# Surrogate-model predictions for known or invented materials (not first-principles results)

ML-r2SCAN with HSE06's shift run on amorphous silicon calcium oxynitride (Si0.66Ca0.34O1.249N0.274) (remark: a learned potential made the glass; this method failed a lab check) finished: predicted optical gap E_opt from Tauc extrapolation = 5.69 eV
ML-r2SCAN with HSE06 band edges run on film of potassium on 6H-SiC (0001) (remark: this method failed a lab check) finished: n-type Schottky barrier = 0.68 eV